Learned estimates of DFT results for known or invented materials.

Crystal, Space group, Functional, Result
tetragonal YCuAuSi2 (yttrium copper gold silicide), "I-4m2, tetragonal", ML-DFT-r2SCAN, intraband plasma frequency 4.82 eV
tetragonal Po4Te6Pd2Pt3Br5, "P4/nmm, tetragonal", "ML-r2SCAN+rVV10, from the Fermi surface", mean intraband plasma frequency 3.16 eV
TiCoB4, Pbam, ML-DFT-r2SCAN, intraband plasma frequency 2.72 eV
orthorhombic intermetallic Nb2Ir3Pt2, "Cmmm, orthorhombic", ML-DFT-r2SCAN, intraband plasma frequency 4.37 eV
tetragonal Nb2Mo9N13 (niobium molybdenum nitride), "P42/mmc, tetragonal", ML-DFT-r2SCAN, intraband plasma frequency 2.93 eV
Co5Al, Cmmm, ML-DFT-r2SCAN, intraband plasma frequency 5.79 eV
tetragonal Ni12Sn3Ge (nickel tin germanide), "P4/mmm, tetragonal", ML-DFT-r2SCAN, intraband plasma frequency 1.89 eV
triclinic Sc10N2Cl15, "P-1, triclinic", ML-DFT-r2SCAN, intraband plasma frequency 1.11 eV
tetragonal NpSb (neptunium antimonide), "P4/mmm, tetragonal", ML-r2SCAN+rVV10, intraband plasma frequency 3.66 eV
Y2GaS, R-3m, ML-r2SCAN+rVV10, intraband plasma frequency 3.66 eV
monoclinic Zr8Ti4N3 (zirconium titanium nitride), "C2/m, monoclinic", ML-DFT-r2SCAN, intraband plasma frequency 2.21 eV
tetragonal AlTi3V2N3 (aluminum titanium vanadium nitride), "P4/mmm, tetragonal", ML-DFT-r2SCAN, intraband plasma frequency 2.80 eV